Estimates, from a fitted model

Columns: ML-estimated band gap [eV]; ML-estimated enthalpy of formation [eV/atom]
Au3RbSe4: 1.44 -0.32
Bi0.1Y0.9Cl3: 4.88 -2.43
Cs3P2Br9: 2.71 -1.18
ZnS0.3O0.7: 2.85 -1.55
Pd1.84Pt0.16CuSe3: 0.44 -0.31
MgEuSr3GeSe7: 2.12 -1.75
CsCa0.95Tm0.05Cl1.5Br1.5: 6.94 -2.49
Er0.2Yb0.8PO4: 4.31 -3.28
CaAlHBr6 (P-31c): 5.96 -1.51
WSi2O6: 1.81 -2.67
Tl3Sr4Cs3I6O4: 3.25 -1.86
SrZn4P6 (C2/c): 1.15 -0.50
BaH4O3: 5.95 -1.64
NbN3H9F5: 5.06 -1.31
Mg0.97Ga1.881Al0.099O4: 5.55 -2.60
Ba2AsBiS5: 1.71 -1.24
SnS1.02Se0.98: 1.58 -0.48
TlBeBS4: 2.63 -0.64
Ag0.99Cs0.01Al3Se5: 2.91 -0.94
Sn0.52Ca0.48S: 1.59 -1.42
orthorhombic BaZn0.4Cd0.6SO (Cmcm): 3.28 -2.00
Ti16Ca10B6O51: 3.55 -3.27
Cr2BP3S12: 1.74 -0.52
Ba7Ge0.92C0.08N6: 1.28 -0.77